Properties predicted by machine learning for real and hypothetical materials (not simulated directly):

formula, symmetry, method, estimated band gap [eV]
CaHfS₃, #12, ML-HSE, 2.19
ordered Ba₀.₂Ca₀.₈S, #166, ML-HSE, 2.99
N₄O₆, #217, ML-G0W0 with spin-orbit coupling, 7.00
Cu2CoMn3(PO4)6, P1, ML-HSE, 1.71
Rh₂PdGe, #123, ML-HSE, 0.00
Cd₂AgPuO₆, #12, ML-HSE, 1.95
Sc₂Rh₂Sb, #71, ML-HSE, 0.00
BaMnSe₃, #173, ML-HSE, 0.06